compound	symmetry	case	method	remark	result
Si–AlO0.6N0.6 interface	-	-	ML-r2SCAN with hybrid band edges	a learned potential made the glass; this method failed a lab check	ΔE_c (Al1O0.6N0.6 relative to Si) 1.1 eV
orthorhombic K2TlBr3	Immm	(001) surface plane	ML-r2SCAN meta-GGA	-	VBM depth below vacuum 5.9 eV
trigonal HfS2(0001) with a cubic BaSe(100) overlayer	-	-	ML-r2SCAN+rVV10 with HSE06 band edges	-	valence-band edge of BaSe above that of HfS2 1.4 eV
Mo	Im-3m	dilute Mn solute	ML-r2SCAN meta-GGA	-	ΔH_sol (elemental solute reference) 0.2 eV
orthorhombic Y2Ni2Al	Immm	-	ML-r2SCAN, quasi-harmonic to first order	-	r²SCAN orientation-averaged coefficient of linear thermal expansion at 300 K 11 ppm/K
monoclinic Ta2Te3(20-1)/trigonal SiO2(10-10)	-	-	ML-r2SCAN+rVV10	this method failed a lab check	ideal work of separation 0.4 J/m2
amorphous arsenic-antimony-sulfur (16 at.% As, 5 at.% Sb and 79 at.% S)	-	-	an ML model of a learned potential	-	ρ 2.6 g/cc
cubic LiAg3Se2	Pn-3m	-	ML-r2SCAN+rVV10	-	estimated band gap 0.3 eV
trigonal CaMg2N2(10-11) with an orthorhombic Ag2GeS3(100) overlayer, coincidence cell 2	-	-	ML-r2SCAN+rVV10 with HSE06 band edges	-	valence-band edge of Ag2GeS3 above that of CaMg2N2 -0.8 eV
tetragonal NaBa7MnMo7O32	P-4	(001) surface plane, from the bulk band edges	ML-r2SCAN meta-GGA	-	VBM depth below vacuum 6.7 eV
monoclinic Zn3Cu9Ge16	C2/m	-	ML-r2SCAN meta-GGA	without LO-TO splitting	highest optical phonon frequency at Γ 259 1/cm
monoclinic Sr2PaFe2Bi2OsO12	Cc	at 300 K	ML-r2SCAN+U	-	phonon thermal conductivity of the isotopically pure crystal 1.6 W/(m·K)
Zr2Fe2Al	Cmmm	-	ML-r2SCAN meta-GGA	-	plasma frequency 3.8 eV
monoclinic AgPt2TeS2	C2/m	(20-1) surface plane	ML-r2SCAN+rVV10	-	VBM depth below vacuum 5.2 eV
tetragonal Hg4Ge4Sn	I4/mmm	-	ML-r2SCAN+rVV10, from the Fermi surface	-	average plasma frequency 6.4 eV
tetragonal In2DyAlAs4	I-4	(100) surface plane	ML-r2SCAN meta-GGA	-	specific surface energy 0.6 J/m2